Properties predicted by machine learning for possibly hypothetical materials (not simulated directly).

[ML-HSE06 + SOC] Cd0.75Mg0.25S/InP heterojunction on InP(001) (remark: this method failed a lab check): band offset VBM(first layer) − VBM(second layer) = -1.07 eV
[ML-HSE06 + SOC] In0.5Ga0.5As0.8125P0.1875/Hg0.4375Zn0.25Cd0.125Mg0.1875Se heterojunction on InP(001) (remark: this method failed a lab check): band offset VBM(first layer) − VBM(second layer) = 0.53 eV
[ML-HSE06 + SOC] CdSe/Hg0.6875Cd0.3125S0.0625Te0.9375 heterojunction on CdTe(001) (remark: this method failed a lab check): band offset VBM(first layer) − VBM(second layer) = -0.70 eV
[ML-HSE06 + SOC] In0.1875Al0.8125P0.4375Sb0.5625/Al0.0625Ga0.9375As0.75Sb0.25 heterojunction on InP0.75Sb0.25(110) (remark: this method failed a lab check): band offset VBM(first layer) − VBM(second layer) = -0.34 eV
[ML-HSE06 + SOC] In0.5Ga0.5As0.75P0.25/In0.1875Al0.8125P heterojunction on GaAs(001) (remark: this method failed a lab check): band offset VBM(first layer) − VBM(second layer) = 0.88 eV
[ML-HSE06 + SOC] Al0.9375Ga0.0625N/In0.375Ga0.625N heterojunction on GaN(0001) (remark: this method failed a lab check): band offset VBM(first layer) − VBM(second layer) = -0.91 eV
[ML-HSE06 + SOC] CdS0.3125Te0.6875/In0.5625Al0.375Ga0.0625Sb heterojunction on Zn0.1875Mg0.8125Te(001) (remark: this method failed a lab check): band offset VBM(first layer) − VBM(second layer) = -0.74 eV
[ML-HSE06 + SOC] GaSb/GaAs0.25Sb0.75 heterojunction on GaSb(110) (remark: this method failed a lab check): band offset VBM(first layer) − VBM(second layer) = 0.06 eV
[ML-HSE06 + SOC] Hg0.5Cd0.5Te/Zn0.375Cd0.625Te on MgTe(001) (remark: this method failed a lab check): band offset VBM(first layer) − VBM(second layer) = 0.25 eV
[ML-HSE06 + SOC] In0.0625Ga0.9375P0.5625Sb0.4375/Al0.0625Ga0.9375As0.75P0.25 on In0.4375Al0.5625P(001) (remark: this method failed a lab check): band offset VBM(first layer) − VBM(second layer) = 0.50 eV
[ML-HSE06 + SOC] In0.8125Ga0.1875As0.625Sb0.375/InAs0.25P0.75 heterojunction on InP(001) (remark: this method failed a lab check): band offset VBM(first layer) − VBM(second layer) = 0.85 eV
[ML-HSE06 + SOC] In0.1875Ga0.8125As/In0.4375Al0.5625As0.375P0.625 heterojunction on In0.5Al0.5As(001) (remark: this method failed a lab check): band offset VBM(first layer) − VBM(second layer) = 0.54 eV
[ML-HSE06 + SOC] Si0.90625Ge0.09375/GaAs0.5Sb0.5 heterojunction on GaAs(110) (remark: this method failed a lab check): band offset VBM(first layer) − VBM(second layer) = -0.63 eV
[ML-HSE06 + SOC] In0.1875Ga0.8125As/AlAs0.8125P0.1875 heterojunction on GaAs(110) (remark: this method failed a lab check): band offset VBM(first layer) − VBM(second layer) = 0.75 eV
[ML-HSE06 + SOC] In0.4375Ga0.5625As0.25P0.75/In0.5Al0.5P heterojunction on Si(001) (remark: this method failed a lab check): band offset VBM(first layer) − VBM(second layer) = 0.47 eV
[ML-HSE06 + SOC] Al0.25Ga0.75P/Si0.46875Ge0.5Sn0.03125 heterojunction on Zn0.375Mg0.625S(110) (remark: this method failed a lab check): band offset VBM(first layer) − VBM(second layer) = -0.95 eV
[ML-HSE06 + SOC] AlAs/InP heterojunction on GaP0.375Sb0.625(001) (remark: this method failed a lab check): band offset VBM(first layer) − VBM(second layer) = 0.04 eV
[ML-HSE06 + SOC] AlAs0.9375Sb0.0625/In0.125Al0.75Ga0.125As0.625P0.375 heterojunction on In0.5Al0.5As(001) (remark: this method failed a lab check): band offset VBM(first layer) − VBM(second layer) = 0.05 eV
[ML-HSE06 + SOC] In0.0625Ga0.9375Sb/AlAs0.5625Sb0.4375 on GaSb(001) (remark: this method failed a lab check): band offset VBM(first layer) − VBM(second layer) = 0.63 eV
[ML-HSE06 + SOC] GaAs0.75P0.25/GaAs0.0625P0.4375Sb0.5 heterojunction on Si(001) (remark: this method failed a lab check): band offset VBM(first layer) − VBM(second layer) = -0.59 eV
[ML-HSE06 + SOC] In0.5625Al0.125Ga0.3125As/Al0.875Ga0.125As on AlAs(001) (remark: this method failed a lab check): band offset VBM(first layer) − VBM(second layer) = 0.61 eV
[ML-HSE06 + SOC] Al0.9375Ga0.0625Sb/InP0.4375Sb0.5625 heterojunction on GaAs0.5Sb0.5(001) (remark: this method failed a lab check): band offset VBM(first layer) − VBM(second layer) = -0.14 eV
[ML-HSE06 + SOC] In0.0625Ga0.9375As/In0.1875Al0.0625Ga0.75As0.5Sb0.5 on In0.555Ga0.445As(001) (remark: this method failed a lab check): band offset VBM(first layer) − VBM(second layer) = -0.25 eV
[ML-HSE06 + SOC] AlAs/In0.25Ga0.75As heterojunction on AlAs0.5Sb0.5(110) (remark: this method failed a lab check): band offset VBM(first layer) − VBM(second layer) = -0.50 eV
[ML-HSE06 + SOC] Zn0.6875Cd0.3125S0.75Se0.25/Al0.75Ga0.25As0.375P0.625 on GaAs(001) (remark: this method failed a lab check): band offset VBM(first layer) − VBM(second layer) = -0.75 eV
[ML-HSE06 + SOC] In0.625Ga0.375As0.125P0.875/Al0.25Ga0.75As0.0625P0.9375 heterojunction on In0.3125Al0.6875P(110) (remark: this method failed a lab check): band offset VBM(first layer) − VBM(second layer) = 0.28 eV
[ML-HSE06 + SOC] Hg0.3125Mg0.6875S0.5625Te0.4375/In0.75Al0.25P heterojunction on ZnTe(001) (remark: this method failed a lab check): band offset VBM(first layer) − VBM(second layer) = -0.31 eV
[ML-HSE06 + SOC] In0.625Al0.125Ga0.25Sb/Hg0.4375Cd0.5625Te heterojunction on MgS(001) (remark: this method failed a lab check): band offset VBM(first layer) − VBM(second layer) = 0.43 eV
[ML-HSE06 + SOC] Hg0.1875Mg0.8125S/Si heterojunction on Ge(001) (remark: this method failed a lab check): band offset VBM(first layer) − VBM(second layer) = -1.75 eV
[ML-HSE06 + SOC] In0.4375Ga0.5625As/In0.375Ga0.625As heterojunction on GaP0.8125Sb0.1875(001) (remark: this method failed a lab check): band offset VBM(first layer) − VBM(second layer) = 0.02 eV
[ML-HSE06 + SOC] ZnS0.5625Te0.4375/In0.75Al0.25As0.25P0.75 on GaAs(001) (remark: this method failed a lab check): band offset VBM(first layer) − VBM(second layer) = -0.10 eV
[ML-HSE06 + SOC] In0.6875Al0.3125P/In0.4375Ga0.5625P on In0.25Ga0.75As(001) (remark: this method failed a lab check): band offset VBM(first layer) − VBM(second layer) = -0.24 eV